Estimated by a model fitted to DFT

When body-centered cubic Li(110) with a CrSi2-type NbGe2(0001) overlayer is calculated with ML-predicted r2SCAN+rVV10, the work of separation is 1.91 J/m².
We ran ML-predicted r2SCAN+rVV10 on Pm-3m ErMg(110) on P42/mnm CrO2(110) and found that its work of separation is 4.6 J/m².
We ran ML-predicted r2SCAN+rVV10 on cubic NaF(100) with a tetragonal K2PdCl4(001) overlayer and found that its work of separation is 0.23 J/m².
When fluorite-type PtIn2(111) with a MgCu2-type ZrW2(111) overlayer is calculated with ML-predicted r2SCAN+rVV10, the work of separation is 3.32 J/m².
When rhombohedral MgPSe3(0001) with a rhombohedral Ti8C5(0001) overlayer is calculated with ML-predicted r2SCAN+rVV10 (remark: this method failed a lab check: work of separation), the work of separation is 3.64 J/m².
When fcc Cu(111) with a cubic Mo3Ge(111) overlayer is calculated with ML-predicted r2SCAN+rVV10, the work of separation is 3.49 J/m².
We ran ML-predicted r2SCAN+rVV10 on rhombohedral Ga2O3(01-12) with a post-perovskite CaPtO3(110) overlayer and found that its work of separation is 1.45 J/m².
We ran ML-predicted r2SCAN+rVV10 on tetragonal CuInS2(110) with an orthorhombic Sb2S3(101) overlayer and found that its work of separation is 0.35 J/m².
We ran ML-predicted r2SCAN+rVV10 on rutile-type IrO2(101) with a cubic ScPt(111) overlayer and found that its work of separation is 4.51 J/m².
When orthorhombic SrSn(001) with a B2 NdZn(100) overlayer is calculated with ML-predicted r2SCAN+rVV10, the work of separation is 1.46 J/m².
When tetragonal HfSiS(001) with an orthorhombic Fe3Al2Si4(001) overlayer is calculated with ML-predicted r2SCAN+rVV10, the work of separation is 1.42 J/m².
When Fm-3m LaTe(100) on Pm-3m YbIn(100) is calculated with ML-predicted r2SCAN+rVV10, the work of separation is 1.24 J/m².
When tetragonal Ba2PbO4(001) with a NaCl-type GdSb(100) overlayer is calculated with ML-predicted r2SCAN+rVV10 (remark: this method failed a lab check: work of separation), the work of separation is 1.75 J/m².
When face-centered cubic Pt(111) with an α-Co2Si(101) overlayer is calculated with ML-predicted r2SCAN+rVV10, the work of separation is 4.48 J/m².
We ran ML-predicted r2SCAN+rVV10 on cubic TmAu(100) with a B2 HoHg(100) overlayer and found that its work of separation is 3.26 J/m².
We ran ML-predicted r2SCAN+rVV10 on cubic LaSb(100) with an orthorhombic SrSn(111) overlayer and found that its work of separation is 0.84 J/m².
When orthorhombic PtSi(100) with a hexagonal Nb3Se4(11-20) overlayer is calculated with ML-predicted r2SCAN+rVV10, the work of separation is 1.45 J/m².
When orthorhombic Rb2ZnCl4(010) with a cubic TiRu(100) overlayer is calculated with ML-predicted r2SCAN+rVV10 (remark: this method failed a lab check: work of separation), the work of separation is 0.66 J/m².
When cubic ScPt(111) with a hexagonal MoN(10-10) overlayer is calculated with ML-predicted r2SCAN+rVV10, the work of separation is 2.89 J/m².
When tetragonal LaOCl(001) with a palmierite-type Sr3V2O8(0001) overlayer is calculated with ML-predicted r2SCAN+rVV10, the work of separation is 0.3 J/m².
When rhombohedral LaCuO2(01-12) with an orthorhombic CoGe2(110) overlayer is calculated with ML-predicted r2SCAN+rVV10 (remark: this method failed a lab check: work of separation), the work of separation is 1.42 J/m².
We ran ML-predicted r2SCAN+rVV10 on Cmcm LaRh(010) on Pm-3m CsAu(110) (remark: this method failed a lab check: work of separation) and found that its work of separation is 0.87 J/m².
We ran ML-predicted r2SCAN+rVV10 on Pb(001) in contact with NaCl(001) (remark: this method failed a lab check: a work of adhesion's change between two substrates) and found that its work of separation is 0.23 J/m².
We ran ML-predicted r2SCAN+rVV10 on cubic InSb(110) with an orthorhombic LaFeO3(100) overlayer and found that its work of separation is 0.74 J/m².
When foordite SnNb2O6(100) with a B2 LiTl(111) overlayer is calculated with ML-predicted r2SCAN+rVV10 (remark: this method failed a lab check: work of separation), the work of separation is 1.36 J/m².
We ran ML-predicted r2SCAN+rVV10 on hexagonal Ru(0001) with a rhombohedral Ni3C(10-14) overlayer and found that its work of separation is 4.36 J/m².
We ran ML-predicted r2SCAN+rVV10 on orthorhombic Bi2TeO5(100) with a MAX-phase Zr2InN(0001) overlayer (remark: this method failed a lab check: work of separation) and found that its work of separation is 4.16 J/m².
We ran ML-predicted r2SCAN+rVV10 on TaN(10-10) (P-6m2) with a tetragonal Mn2Au(001) overlayer and found that its work of separation is 2.71 J/m².
We ran ML-predicted r2SCAN+rVV10 on hexagonal SrCuAs(0001) with a D03 LaMg3(110) overlayer (remark: this method failed a lab check: work of separation) and found that its work of separation is 1.39 J/m².
We ran ML-predicted r2SCAN+rVV10 on zircon-type ZrSiO4(110) with a cubic RhSi(100) overlayer (remark: this method failed a lab check: work of separation) and found that its work of separation is 0.71 J/m².
We ran ML-predicted r2SCAN+rVV10 on hexagonal NiSb(10-10) with a C49 ZrSi2(021) overlayer and found that its work of separation is 1.68 J/m².
We ran ML-predicted r2SCAN+rVV10 on Al(001) in contact with AlF3(10−10) (remark: this method failed a lab check: a work of adhesion's change between two substrates) and found that its work of separation is 0.27 J/m².